Q: What does ML-hybrid DFT (HSE06) give for Ni2YGeO6 in P1?
A: The estimated band gap is 1.97 eV.